Rough figures, taken from calculations and perturbed at random

Calculations on In on Hf's site next to Mg on Hf's site in monoclinic HfO2 (space group P21/c) with approximate HSE06 yield a stabilization energy of the pair in In_Hf(-1) + Mg_Hf(0) → In_Hf–Mg_Hf(-1) of 0.32 eV.